a-Pb19.5Si11.6Al10.4O58.4 was studied in ML-r²SCAN+rVV10 (remark: a learned potential made the glass), where its mass density ρm equals 5.7 g/cm³.
Within ML-r²SCAN+rVV10, a-Hf27Zr5.9Nb4.1O37.2N25.8 (remark: a learned potential made the glass) is found to have a mass density ρm of 8.8 g/cm³.
amorphous Ir58Pb42 oxide was studied in ML-r²SCAN+rVV10 (remark: a learned potential made the glass), where its mass density ρm equals 8.3 g/cm³.
amorphous Ge54Si32Al14 oxide was studied in ML-r²SCAN+rVV10 (remark: a learned potential made the glass), where its mass density ρm equals 3.1 g/cm³.
amorphous Hf67Al27Co6 oxide was studied in ML-r²SCAN+rVV10 (remark: a learned potential made the glass), where its mass density ρm equals 8.0 g/cm³.
Within ML-r²SCAN+rVV10, amorphous germanium-silicon-tellurium (51 at.% Ge, 4 at.% Si and 45 at.% Te) (remark: a learned potential made the glass) is found to have a mass density ρm of 5.4 g/cm³.
a-B11.4Nb9.7Ge9.1Si3.4O66.4 was studied in ML-r²SCAN+rVV10 (remark: a learned potential made the glass), where its mass density ρm equals 3.2 g/cm³.
Within ML-r²SCAN+rVV10, a-La20.2Si14.8Al3.9O52N9.2 (remark: a learned potential made the glass) is found to have a mass density ρm of 4.9 g/cm³.
Within ML-r²SCAN+rVV10, amorphous hafnium-germanium-selenium-sulfur (16 at.% Hf, 42 at.% Ge, 5 at.% Se and 37 at.% S) (remark: a learned potential made the glass) is found to have a mass density ρm of 5.4 g/cm³.
Within ML-r2SCAN, iron-boron-phosphorus-carbon amorphous alloy (77 at.% Fe, 2 at.% B, 12 at.% P and 9 at.% C) (remark: a learned potential made the glass) is found to have a mass density ρm of 7.1 g/cm³.
a-La22.1Ti9.8Nb4.4O63.7 was studied in ML-r²SCAN+rVV10 (remark: a learned potential made the glass), where its mass density ρm equals 5.6 g/cm³.
amorphous arsenic-antimony-selenium-sulfur (38 at.% As, 27 at.% Sb, 5 at.% Se and 30 at.% S) was studied in ML-r²SCAN+rVV10 (remark: a learned potential made the glass), where its mass density ρm equals 4.5 g/cm³.
Within ML-r²SCAN+rVV10, amorphous La-doped ZrO2 (19 cation % La) (remark: a learned potential made the glass) is found to have a mass density ρm of 5.7 g/cm³.
a-In26.5Mg16.9O56.6 was studied in ML-r²SCAN+rVV10 (remark: a learned potential made the glass), where its mass density ρm equals 5.7 g/cm³.
a-Si22.5La9.3Zr5.6B2.8O30.5N29.3 was studied in ML-r²SCAN+rVV10 (remark: a learned potential made the glass), where its mass density ρm equals 4.2 g/cm³.
Within ML-r²SCAN+rVV10, amorphous Fe74Al26 oxynitride with 24% N (remark: a learned potential made the glass) is found to have a mass density ρm of 4.7 g/cm³.